Co3 Rh3 Ti2 [No. 47] was studied in ML-DFT-r2SCAN, where its optical reflectivity R at 650 nm equals 62.3 %.
Within ML-DFT-r2SCAN, Ni4 Pd1 W1 [No. 216] is found to have an optical reflectivity R at 650 nm of 66.1 %.
Al1 Bi2 In6 [No. 38] was studied in ML-r2SCAN+rVV10, where its optical reflectivity R at 650 nm equals 78.7 %.
Within ML-DFT-r2SCAN, Pt3 Rh1 Y4 [No. 25] is found to have an optical reflectivity R at 650 nm of 50.6 %.